Machine-learning estimates for known or invented materials (not calculations)

crystal	theory	remark	barrier height for electrons going from GaN to Ti0.9Hf0.1O1.71N0.19 [eV]
film of a-Ti0.9Hf0.1O1.71N0.19 on GaN	ML-r²SCAN with hybrid band edges	a learned potential made the glass; this method failed a lab check	0.44